Estimates for ideal, clean interfaces

ML-predicted r²SCAN+rVV10 gives a Pd₄Se(100) [P4̄2₁c]/rubidium selenide (110) [Fm3̄m] junction (remark: this method failed a lab check: work of separation) an interface separation energy of 1.16 J m⁻².
ML-predicted r²SCAN+rVV10 gives a scandium digermanide (010) [Cmcm]/Zr₃O(101̄1) [R3̄c] junction an interface separation energy of 3.54 J m⁻².
ML-predicted r²SCAN+rVV10 gives Fd-3m YIr2(100) on Pm-3m FeRh(110) an interface separation energy of 3.94 J m⁻².
ML-predicted r²SCAN+rVV10 predicts that a potassium telluride (110) [Fm3̄m]/InGaP₂(112) [P4̄m2] [zincblende (110)] junction has an interface separation energy of 0.65 J m⁻².
ML-predicted r²SCAN+rVV10 predicts that a scandium monosulfide (100) [Fm3̄m]/gallium oxide (011̄2) [R3̄c] junction (remark: this method failed a lab check: work of separation) has an interface separation energy of 1.85 J m⁻².
ML-predicted r²SCAN+rVV10 gives a SrTl(100) [Pm3̄m]/lead(110) [Fm3̄m] junction an interface separation energy of 1.36 J m⁻².
ML-predicted r²SCAN+rVV10 predicts that R-3c TeO3(01-12) on Pnma Ca2Ge(001) has an interface separation energy of 4.79 J m⁻².
ML-predicted r²SCAN+rVV10 predicts that the tin dioxide (101) (rutile type)–zinc(0001) interface (remark: this method failed a lab check: a work of adhesion's change between two substrates) has a work of interfacial separation per unit area of 1.35 J m⁻².
ML-predicted r²SCAN+rVV10 predicts that an Al₅C₃N(0001) [P6₃/mmc]/RbPrSe₂(0001) [R3̄m] junction has an interface separation energy of 0.28 J m⁻².
ML-predicted r²SCAN+rVV10 gives a zirconium monosilicide (111) [Cmcm]/Ru₅Si₃(100) [Pbam] junction an interface separation energy of 4.27 J m⁻².
ML-predicted r²SCAN+rVV10 predicts that an iridium(110) [Fm3̄m]/magnesium fluoride (110) [P4₂/mnm] junction (remark: this method failed a lab check: work of separation) has an interface separation energy of 0.7 J m⁻².
ML-predicted r²SCAN+rVV10 gives a titanium monosilicide (110) [Pnma]/zirconium monotelluride (101̄1) [P6̄m2] junction an interface separation energy of 2.53 J m⁻².
ML-predicted r²SCAN+rVV10 gives a magnesium diboride (0001) [P6/mmm]/thorium diselenide (001) [Pnma] junction (remark: this method failed a lab check: work of separation) an interface separation energy of 1.61 J m⁻².
ML-predicted r²SCAN+rVV10 predicts that a zirconium disilicide (010) [Cmcm]/magnesium ditelluride (100) [Pa3̄] junction (remark: this method failed a lab check: work of separation) has an interface separation energy of 2.08 J m⁻².
ML-predicted r²SCAN+rVV10 predicts that Pm-3m Cu3Au(111) on Fd-3m YPt2(111) has an interface separation energy of 3.15 J m⁻².
ML-predicted r²SCAN+rVV10 predicts that a lutetium niobate (010) [C2/c]/Ag₂BaSnSe₄(001) [I222] junction has an interface separation energy of 0.54 J m⁻².